Predictions of a model fitted to DFT for materials that may not exist

| Formula | Space group | System | Method | Remark | Result |
|---|---|---|---|---|---|
| Cd0.8125Mg0.1875S0.75Se0.25/In0.375Al0.625As0.9375P0.0625 heterostructure on a (001) Hg0.3125Mg0.6875Se substrate | - | - | ML-HSE06+SOC | this method failed a lab check | hole barrier from the first layer into the second -1.13 eV |
| YVH7 | P2_1/c, no. 14 | interchange of one V atom and one Y atom, charge: 0 | ML-r²SCAN+U | - | energy to exchange two nearby atoms 3.64 eV |
| Y2Ge2O7 | C2/m, no. 12 | (110) surface, from the bulk band edges | ML-DFT-r2SCAN | - | ionization energy 7.28 eV |
| La4PdTe3 | P2/c | (010) surface | ML-r²SCAN+rVV10 | - | surface energy 0.72 J/m² |
| ThPd3Au4 | P4mm | (102) surface | ML-DFT-r2SCAN | - | work function 4.35 eV |
| MnCuZnP2 | P3m1, no. 156 | - | ML-r²SCAN+rVV10 | - | estimated band gap 0.00 eV |
| Ti2VTe4 | C2/m | - | ML-DFT-r2SCAN | - | estimated band gap 0.00 eV |
| Zn5Se4O | P3m1, no. 156 | - | ML-DFT-r2SCAN | - | electronic permittivity 6.18 |